To the reader: each result here is what a machine-learned model estimates the named functional would give, not a calculation or measurement. Some random noise has been added.

We report the surrogate r²SCAN+rVV10 relaxed adhesion energy (work per area to split the interface, minimized over which surface keeps the impurity) for Bi (0001) in contact with corundum-structured Al2O3 (0001) across an interface containing Cl at 11.0 atoms per nm² (remark: this method failed a lab check: a work of adhesion's change between two substrates) as about 0.7 J m⁻².
For the segregation energy for Al on a host lattice site located at the SiGe (110)/Al (fcc) boundary (remark: an idealized interface), the surrogate r2SCAN value is -0.39 eV.
The film-substrate work of separation (including relaxation, with the impurity remaining on the surface where it is more stable) that surrogate r²SCAN+rVV10 assigns to the Ir (111)/Ti-terminated Ti2AlN (0001) junction incorporating an amount of S equivalent to 3/4 ML (remark: this method has passed no lab check, and failed one on pairs that react) is about 1.2 J m⁻².
This section concerns Au (001) on NiGe (011) with 3.7e14 atoms/cm² of C between them (remark: this method has passed no lab check, and failed one on pairs that react), whose work of separation (relaxed, with the impurity staying on whichever surface gives the lower energy) in surrogate r²SCAN+rVV10 is 2.27 J m⁻².
Surrogate HSE06 predicts the binding energy of the complex for neutral pair from neutral constituents (> 0 is attractive) for a vacancy of P next to interstitial Cr in zinc-blende InP (F-43m) to be 2.0 eV.
For a system consisting of TiN (001)/CoSi (110) with 11.1 atoms/nm² of H between film and substrate (remark: not checked against measurements), the surrogate r2SCAN interfacial work of separation (both surfaces relaxed, impurity retained by the one that binds it more strongly) is about 0.1 J m⁻².
We consider P on the Si sublattice at the buried interface of Hf2Cu-covered Si (001) (remark: an idealized interface), for which the surrogate r2SCAN best-site segregation energy is -0.99 eV.
In this work, the trap binding energy (last interstitial only, all species neutral, positive if trapped) for the complex formed when an interstitial H atom joins the Zn3V cluster in diamond cubic Si (Fd-3m) at the surrogate HSE06 level is 3.1 eV.
The entry for a monovacancy with three Te and one As substituted in its first shell in diamond cubic Si (Fd-3m) records the surrogate HSE06 full dissociation energy (cost of separating the cluster into a vacancy and individual dopants, all neutral) as about 10.58 eV.
The entry for an extra Co atom between lattice sites bound to a dopant-vacancy complex of composition Te3V in Si records the surrogate HSE06 neutral-interstitial binding energy as 1.7 eV.
Result for an antimony-on-oxygen substitution adjacent to a cobalt-on-tin substitution (Sb_O–Co_Sn) in α-SnO, surrogate HSE06 level, binding energy (positive if they attract) (between neutral defects): 1.37 eV.
Question: For Pd (111) on polar orthorhombic hafnia-structured HfO2 (210) with F at 7.0 atoms per nm² trapped beneath the film (remark: not checked against measurements), what is the relaxed separation energy per unit area in surrogate r2SCAN? Answer: 1.2 J m⁻².
The interfacial work of separation (both surfaces relaxed, impurity retained by the one that binds it more strongly) obtained with surrogate r²SCAN+rVV10 for W (110) on C-terminated W2C (110) with Al at an areal density of 10.7 nm^-2 where the two meet (remark: this method has passed no lab check, and failed one on pairs that react) is about 3.03 J m⁻².
This section concerns the complex formed by interstitial Sc and a Sr-on-Si substitution in zinc-blende Si0.5Ge0.5 (F-43m, long-range-ordered alloy), whose binding energy (positive if they attract) (between neutral defects) in surrogate HSE06 is about 3.1 eV.
Surrogate HSE06 predicts the binding energy for neutral pair from neutral constituents (energy released on pairing) for a pair made of substitutional N on the O site and substitutional N on the O site (N_{O}–N_{O}) in tetragonal SnO to be -0.1 eV.
